{"formula": "SrHf₀.₇₅Ge₀.₂₅O₃/KNbO₃ heterojunction, pseudomorphic on LaScO₃(001)", "xc": "an ML model of a dielectric-dependent hybrid+SOC", "remark": "this method failed a lab check", "conduction band offset ΔE_c (positive if lower in SrHf₀.₇₅Ge₀.₂₅O₃) [eV]": -3.2}
{"formula": "PbZrO3/LaScO3 on K0.5Ag0.5Nb0.75Sb0.25O3(001)", "xc": "an ML model of a dielectric-dependent hybrid+SOC", "remark": "this method failed a lab check", "conduction band offset ΔE_c (positive if lower in PbZrO₃) [eV]": 2.2}
{"formula": "KTaO₃/SrHf₀.₂₅Ti₀.₇₅O₃ heterojunction, pseudomorphic on BaHf₀.₇₅Ti₀.₂₅O₃(001)", "xc": "an ML model of a dielectric-dependent hybrid+SOC", "remark": "this method failed a lab check", "conduction band offset ΔE_c (positive if lower in KTaO₃) [eV]": 0.1}
{"formula": "La₀.₅Bi₀.₅ScO₃/SrZr₀.₂₅Sn₀.₇₅O₃ heterojunction, pseudomorphic on BaZrO₃(001)", "xc": "an ML model of a dielectric-dependent hybrid+SOC", "remark": "this method failed a lab check", "conduction band offset ΔE_c (positive if lower in La₀.₅Bi₀.₅ScO₃) [eV]": 0.0}